Formula & Space group & System & Method & Remark & Result \\
\hline
β-Ga2O3/β-Al1.5Ga0.5O3 heterojunction grown on β-In0.5Ga1.5O3(−201) & - & - & an ML model of a dielectric-dependent hybrid with spin–orbit coupling & this method failed a lab check & valence band offset Ev(β-Ga2O3) − Ev(β-Al1.5Ga0.5O3) 0.33 eV \\
BaYCrO4 & I4mm & - & ML-r2SCAN+U & - & elastic shear modulus 81 GPa \\
orthorhombic Na7NbP4 & Pmn2_1 & (010) face & ML-r²SCAN & - & E_surf 0.42 J/m^2 \\
orthorhombic MgRuSb & Fddd & - & ML-r2SCAN+rVV10 & - & predicted band gap Eg 0.00 eV \\
Rh(111) on Ti-ended CaTiO3(010) (orthorhombic perovskite structure) & - & - & ML-r2SCAN+rVV10 with HSE06 band edges & - & n-SBH 0.82 eV \\
trigonal antimony telluroiodide & P3m1 & (0001) face & ML-r²SCAN & - & ionisation energy 5.62 eV \\
monoclinic K10Rb6Li9Al2Fe3O20 & P2_1 & - & ML-r2SCAN+U and HSE06 & - & total (electronic + ionic) dielectric constant 10.3 \\
orthorhombic Tc4P3 & Pnma & - & ML-r²SCAN & - & plasma energy ħω_p 2.03 eV \\
monoclinic Cu2CdGeTe3As & Cm & - & ML-r²SCAN & - & predicted band gap Eg 0.00 eV \\
YPdAs & Pnma & (001) surface & ML-r2SCAN+rVV10 & - & E_surf 1.54 J/m^2 \\
Fm-3m TaN(100) on P-42m AgIn5Se8(001), fit 2 & - & - & ML-r2SCAN+rVV10 & this method failed a lab check & W_sep 1.08 J/m^2 \\
monoclinic V2O3(SeO4)2 & C2/c & N substitutional on O & ML-HSE & further charges may be stable & (0/-) defect level above the top of the valence band 2.50 eV \\